Output of a DFT surrogate for real and hypothetical materials (not simulated directly)

P63/mmc Ta2AlC(0001) on Pm-3m KTaO3(100) by ML-r²SCAN+rVV10 (remark: this method failed a lab check) -> work of interfacial separation 0.99 J/m²
tetragonal InGaP2 (112) [zincblende (110)] deposited on hexagonal MoTe2 (0001) by ML-r²SCAN+rVV10 (remark: this method failed a lab check) -> work of interfacial separation 0.30 J/m²